Surrogate-model predictions

{"formula": "4H-SiC", "sg": "P63mc", "case": "Sc_Si-O_i pair", "xc": "ML-estimated HSE06", "remark": "shallow levels aren't counted", "ε(0/-1) referenced to the valence band edge [eV]": 1.07}
{"formula": "diamond cubic Si", "sg": "Fd-3m", "case": "vacancy of Si next to interstitial vanadium (V, which isn't a vacancy)", "xc": "ML-estimated HSE06", "remark": "shallow levels aren't counted", "(+/0) CTL above the VBM [eV]": 0.35}
{"formula": "beta-Ga2O3", "case": "Ga_O-V_O complex", "xc": "ML-predicted HSE06", "binding energy (attraction positive) for Ga_O(+1) + v_O(0) → Ga_O–v_O(+1) [eV]": 1.14}
{"formula": "ZrO2", "sg": "P21/c", "case": "Cr in interstitial configuration, q = +1, monoclinic", "xc": "ML-estimated r2SCAN", "migration enthalpy [eV]": 2.63}
{"formula": "α-quartz SiO2", "case": "vacancy-mediated P_O (V_O partner) with charge -1", "xc": "ML-HSE06", "migration barrier [eV]": 5.03}
{"formula": "litharge-type SnO", "case": "Ga on Sn's site next to Lu on Sn's site", "xc": "ML-estimated HSE06", "binding energy for Ga_Sn(0) + Lu_Sn(-1) → Ga_Sn–Lu_Sn(-1) [eV]": 0.09}
{"formula": "monoclinic HfO2", "case": "nearest-neighbor pair of lutetium on the hafnium site and iron substituting for hafnium", "xc": "surrogate HSE06", "remark": "shallow levels aren't counted", "0/-1 level relative to the VBM [eV]": 0.97}
{"formula": "YOF", "sg": "R-3m", "case": "interstitial gold diffusion, rhombohedral, charge -1", "xc": "ML-r2SCAN", "energy barrier for diffusion (excluding formation) [eV]": 1.45}
{"formula": "zinc-blende GaAs", "sg": "F-43m", "case": "Ga_As-W_Ga complex", "xc": "ML-HSE06", "neutral-state association energy [eV]": 2.37}
{"formula": "tetragonal SrTiO3", "case": "nearest-neighbor pair of a K_i interstitial and C on the Sr site", "xc": "estimated HSE06", "binding energy (positive if they attract) (Fermi level at the host's own trapped hole's level) [eV]": 0.46}
{"formula": "zinc-blende CdTe", "sg": "F-43m", "case": "Be_i-Li_i pair", "xc": "ML-predicted HSE06", "E_B (neutral) [eV]": 0.25}
{"formula": "zinc-blende BAs", "case": "nearest-neighbor pair of a Sc_B substitution and As replacing a B atom", "xc": "ML-HSE06", "energy gain upon As_B(+1) + Sc_B(0) → As_B–Sc_B(+1) [eV]": 0.06}
{"formula": "θ-Al2O3", "case": "first-neighbour pair formed by substitutional Ti on the Al site and the Cr_i defect", "xc": "ML-predicted HSE06", "binding energy (positive if they attract) (Ti_Al(-1) + Cr_i(0) → Ti_Al–Cr_i(-1)) [eV]": 0.93}
{"formula": "fcc elemental silver", "case": "vacancy-assisted diffusion of substitutional vanadium on silver sites", "xc": "ML-DFT (r2SCAN)", "migration barrier [eV]": 0.6}
{"formula": "ceria (CeO2)", "sg": "Fm-3m", "case": "Al at a Ce site paired with a N atom occupying an O site", "xc": "ML-predicted HSE06", "energy released by the reaction Al_Ce(-1) + N_O(+3) → Al_Ce–N_O(+2) [eV]": 2.1}
{"formula": "InGaZnO4", "sg": "P2/m", "case": "Mn on In's site next to Te on O's site, an ordered alloy", "xc": "ML-HSE06", "binding energy with the Fermi level at the conduction band's bottom [eV]": 0.42}
{"formula": "alpha-quartz GeO2", "sg": "P3121", "case": "interstitial H atom in the first coordination shell of one Li atom in an interstitial position", "xc": "surrogate HSE06", "binding energy (positive if they attract) (between neutral defects) [eV]": 2.86}
{"formula": "wurtzite GaN", "sg": "P63mc", "case": "nearest-neighbour pair of the Sn-on-Ga substitution and Ti at a site normally held by Ga", "xc": "surrogate HSE06", "binding energy of the +1 complex [eV]": 0.05}
{"formula": "β-Si3N4", "case": "Zr interstitial, q = 0", "xc": "estimated r2SCAN", "migration enthalpy [eV]": 0.56}
{"formula": "In2O3", "case": "Ga interstitial with charge +3, bixbyite", "xc": "ML-estimated r2SCAN", "rate-limiting migration barrier [eV]": 1.01}
{"formula": "h-BN", "sg": "P63/mmc", "case": "substitutional C on the B site with one P atom in place of a host B atom as its nearest neighbour", "xc": "surrogate HSE06", "binding energy (positive if they attract) (between neutral defects) [eV]": 0.52}
{"formula": "3C-GaP", "case": "substitutional beryllium on the gallium sublattice paired with a Sn_Ga substitution", "xc": "estimated HSE06", "binding energy in the neutral charge state [eV]": 2.63}
{"formula": "zircon, ZrSiO4", "case": "complex of a single Cl interstitial and a single Y atom replacing Si at nearest-neighbour separation", "xc": "ML-estimated HSE06", "remark": "shallow levels aren't counted", "-1/-2 charge-state transition energy above the VBM [eV]": 4.34}
{"formula": "wurtzite AlN", "sg": "P63mc", "case": "B_Al-C_i complex", "xc": "ML-estimated HSE06", "binding energy for E_F pinned at mid-gap [eV]": 1.86}